Compound & Theory & Remark & Result \\
\hline
Zn$_{0.125}$Mg$_{0.875}$S$_{0.3125}$Se$_{0.6875}$/InGaAs (93.75% In) interface, pseudomorphic on In$_{0.5625}$Ga$_{0.4375}$As(001) & ML-HSE06 + SOC & this method failed a lab check & hole barrier from the first layer into the second -1.84 eV \\
amorphous Zr59Hf32Al9 oxide & ML-r2SCAN+rVV10 & a learned potential made the glass & density 6.66 g/cm³ \\